RbAg₅Br₆ (C2/m, no. 12) was studied in ML-r2SCAN+rVV10, where its electron effective mass m* equals 0.277 m₀. A dilute Pt solute in Sn (I41/amd) was studied in ML-r²SCAN, where its ΔH_sol (elemental solute reference) equals -0.53 eV. The (111) surface plane of LaCuGe₂ (P-4, no. 81) was studied in ML-r²SCAN, where its vacuum work function equals 3.76 eV. Within ML-r²SCAN, amorphous In77Sn23 oxide (remark: a learned potential made the glass) is found to have a static relative permittivity of 15.9.